Q: What does ML-r2SCAN+rVV10 give for monolayer ZrNCl on Hf(0001)?
A: The unrelaxed work of adhesion is 1.07 J/m^2.

Q: What does ML-r2SCAN+rVV10 give for the MoSi₂(110)–1L-WSe₂ interface?
A: The unrelaxed work of adhesion is 0.63 J/m^2.

Q: What does ML-r2SCAN+rVV10 give for the RuAl(110)–1L-PtSe₂ interface?
A: The unrelaxed work of adhesion is 1.81 J/m^2.

Task: estimate the ML-r2SCAN+rVV10 result for the Cu(111)–1L-HfSe₂ interface.
Answer: unrelaxed work of adhesion 0.88 J/m^2